Values estimated by a neural network for known or invented materials (not calculations)

ML-r2SCAN predicts that a Sr2SiO4(100) slab in Pnma has an ionization energy of 4.27 eV.